Every entry in this file is a machine-learned estimate of what the listed functional would return, not a calculated or measured result. Some random noise has been added.

The binding energy (positive if they attract) (between neutral defects) obtained with ML-HSE06 for a vacancy on the oxygen sublattice paired with strontium on the aluminum site in theta-aluminium oxide is 6.0 eV.
ML-r2SCAN segregation energy (negative when the best interface site is more stable than a site inside the semiconductor) for an interface between C₄₉-TiSi₂ and SiGe (001) containing Mg on a host lattice site (remark: an idealized interface): -1.54 eV.
The minimum segregation energy (interface minus semiconductor interior, at the most favourable site) that ML-r2SCAN assigns to Se at a site normally held by Si at the plane of contact between Ga and SiGe (001) (remark: an idealized interface) is -1.82 eV.
According to ML-HSE06, the binding energy (drop in energy from two distant neutral defects to one neutral pair) for Zn occupying one Te site and a single Te vacancy side by side in monolayer MoTe₂ equals 0.5 eV.
ML-HSE06 predicts the E$_{bind}$ (neutral defects, positive means attraction) for the Fe$_{\mathrm{i}}$–Ni$_{\mathrm{i}}$ complex in diamond cubic Si (Fd$\bar{3}$m, #227) to be 1.20 eV.
The ML-HSE06 value of the complex binding energy (neutral defects, > 0 is attractive) for the barium-chlorine pair (Ba_Mg–Cl_i) in MgO is about 1.40 eV.
ML-HSE06 | the In_{Ge}–C_{O} complex in quartz-type germania | association energy (positive means attraction) for neutral pair from neutral constituents | 2.1 eV
For a single Al atom replacing Si at the interface that Si (001) forms with Pt₃Pb (remark: an idealized interface), the segregation energy (negative when the best interface site is more stable than a site inside the semiconductor) at the ML-r2SCAN level of theory is about -2.25 eV.
For the S-on-Si substitution located at the Si (001)/Zr₆FeAl₂ boundary (remark: an idealized interface), the energy of segregation (dopant at the optimal interface site minus dopant in the semiconductor) at the ML-r2SCAN level of theory is about -3.7 eV.
In the ML-r2SCAN description of an interface holding 7.4 B atoms per square nanometre between Cu (111) and MoSi-terminated A15-type Mo₃Si (001) (remark: not checked against measurements), the relaxed work of separation (cost per unit area of detaching the film, with the impurity on the more favourable face) is 3.30 J m-2.
If you need the binding energy E<sub>b</sub> (neutral defects, positive if bound) for the complex formed by substitutional silicon on the oxygen site and an interstitial sulfur atom in rhombohedral perovskite LaAlO<sub>3</sub>, ML-HSE06 gives about 3.9 eV.
Estimated relaxed work of separation (impurity left on the energetically preferred surface) for NiAl (110) in contact with fluorite-type CoSi₂ (111) across an interface containing an amount of S equivalent to 0.62 ML (remark: this method has passed no lab check, and failed one on pairs that react) (ML-r2SCAN+rVV10): about 1.4 J m-2.
